Learned estimates of DFT results for possibly hypothetical materials

Calculations on a neutral Cs vacancy in CsBC3ClF9 (P213) (Cs-rich) with ML-r²SCAN yield a defect formation energy of 6.7 eV.

Calculations on the neutral Pd vacancy in orthorhombic Pd5Ga3 (Cmmm) (at the Pd-rich extreme) with ML-r²SCAN yield a defect formation energy of 1.1 eV.